Machine-learning estimates, not calculations

Task: estimate the ML-r2SCAN+rVV10 result for the NbRh3(110) (Pm-3m)/Zr3Te(100) (I-4) interface.
Answer: work of separation 4.31 J/m²

Q: What does ML-r2SCAN+rVV10 give for the TaN(100) (Fm-3m)/ThTe(110) (Pm-3m) interface?
A: The work of separation is 1.78 J/m².